Values estimated by a neural network for known or invented materials (not first-principles results):

| compound | functional | work per unit area to rigidly separate the interface [J/m2] |
|---|---|---|
| single-layer arsenene/Nb(100) | ML-r2SCAN+rVV10 | 5.49 |
| single-layer MoSe2/TaS2 | ML-r2SCAN+rVV10 | 0.35 |
| single-layer arsenene/AuAl2(111) | ML-r2SCAN+rVV10 | 0.78 |
| single-layer SnSe2/HfN(100) | ML-r2SCAN+rVV10 | 2.98 |
| single-layer PtSe2/Ag(111) | ML-r2SCAN+rVV10 | 0.90 |
| single-layer WSSe (S side down)/HfSiS | ML-r2SCAN+rVV10 | 0.29 |
| single-layer TiS3/TiC(100) | ML-r2SCAN+rVV10 | 0.50 |
| single-layer PdS2/Zn(10-10) | ML-r2SCAN+rVV10 | 0.44 |
| single-layer WSi2N4/Td-WTe2 | ML-r2SCAN+rVV10 | 0.27 |
| single-layer ZrS2/Rh(111) | ML-r2SCAN+rVV10 | 1.92 |
| monolayer WS2 on TiS2 | ML-r2SCAN+rVV10 | 0.28 |
| monolayer MoTe2 on Rh(111) | ML-r2SCAN+rVV10 | 1.68 |
| single-layer PdS2/RuAl(110) | ML-r2SCAN+rVV10 | 2.84 |
| single-layer Bi2Te3/Ca2N | ML-r2SCAN+rVV10 | 2.00 |
| single-layer SnSe/Au(110) | ML-r2SCAN+rVV10 | 1.10 |